ZrCoP shows an ML-estimated coefficient of thermal conductivity of around 15.0 W/mK.